Machine-learning estimates, not calculations

P6/mmm LaGa2(0001) on Pnnm Pd2B(101) was studied in estimated r²SCAN+rVV10, where its ideal work of separation (W_sep) equals 3 J/m^2. Within estimated r²SCAN+rVV10, ZnSnAs2(110) covered by LaPd3(110) (remark: this method failed a lab check: work of separation) is found to have an ideal work of separation (W_sep) of 2.2 J/m^2. Within estimated r²SCAN+rVV10, SnO(001) covered by tetragonal GeO2(100) is found to have an ideal work of separation (W_sep) of 0.2 J/m^2. Na(110) on Si2N2O(010) (sinoite structure) was studied in estimated r²SCAN+rVV10 (remark: this method failed its lab check), where its separation work equals 1.4 J/m^2.